* LiLaNi in P-62m: ML-r2SCAN shear modulus G 15.1 GPa
* NbRh3 in P63/mmc: ML-r2SCAN (remark: without LO-TO splitting) highest Γ-point phonon frequency 232 1/cm